Estimated by a model fitted to DFT

ML-estimated r2SCAN+rVV10 run on orthorhombic SrGa2Te4 (010) grown on orthorhombic RuSb2 (010) finished: work of interfacial separation = 0.43 J/m²
ML-estimated r2SCAN+rVV10 run on cubic CoSi2 (111) grown on pyrite-type PdSb2 (100) finished: work of interfacial separation = 1.57 J/m²
ML-estimated r2SCAN+rVV10 run on CoAl (110) on a Si-ended Mo3Si (110) substrate (remark: this method has passed no lab check, and failed one on pairs that react) finished: work of separation (WoS) = 3.75 J/m²
ML-estimated r2SCAN+rVV10 run on face-centered cubic Al (110) grown on trigonal BeF2 (10-11) (remark: this method failed a lab check: work of separation) finished: work of interfacial separation = 0.64 J/m²
ML-estimated r2SCAN+rVV10 run on I4/mmm Ca2ZnN2(110) on I-42d SiO2(001) finished: work of interfacial separation = 2.42 J/m²
ML-estimated r2SCAN+rVV10 run on Fd-3m Ti2C(111) on P63/mmc WS2(0001) (remark: this method failed a lab check: work of separation) finished: work of interfacial separation = 2.87 J/m²
ML-estimated r2SCAN+rVV10 run on zircon-type ThSiO4 (100) grown on orthorhombic Si2CN4 (100) finished: work of interfacial separation = 0.85 J/m²
ML-estimated r2SCAN+rVV10 run on hexagonal Sc5Ge3 (10-10) grown on orthorhombic YSi (111) finished: work of interfacial separation = 2.41 J/m²
ML-estimated r2SCAN+rVV10 run on cubic V3Ge (111) grown on cubic TiW (111) [bcc (111)] finished: work of interfacial separation = 4.97 J/m²
ML-estimated r2SCAN+rVV10 run on Pm-3n Nb3Te(110) on P-62m TaN(11-20) finished: work of interfacial separation = 3.97 J/m²
ML-estimated r2SCAN+rVV10 run on bcc Cs (110) grown on tetragonal LaOBr (001) (remark: this method failed a lab check: work of separation) finished: work of interfacial separation = 0.37 J/m²
ML-estimated r2SCAN+rVV10 run on Re (0001) on a TiO2-ended SrTiO3 (001) substrate (remark: this method failed a lab check: a work of adhesion's change between two substrates) finished: work of separation (WoS) = 1.74 J/m²
ML-estimated r2SCAN+rVV10 run on cubic YIr2 (110) grown on orthorhombic LaFeO3 (100) (remark: this method failed a lab check: work of separation) finished: work of interfacial separation = 2.41 J/m²
ML-estimated r2SCAN+rVV10 run on bcc Cs (110) grown on hexagonal Sr (0001) finished: work of interfacial separation = 0.36 J/m²
ML-estimated r2SCAN+rVV10 run on L12 Ni3Si (111) grown on cubic GaSb (111)A (remark: this method failed a lab check: work of separation) finished: work of interfacial separation = 1.95 J/m²
ML-estimated r2SCAN+rVV10 run on B2 TbZn (110) grown on cubic CoO (100) (remark: this method failed a lab check: work of separation) finished: work of interfacial separation = 1.91 J/m²